Estimates for ideal, clean interfaces

Formula; Method; Remark; Work of separation [J m-2]
Ce(001) on top of MgF2(100) (rutile type); ML-r2SCAN+rVV10; this method failed a lab check: a work of adhesion's change between two substrates; 0.59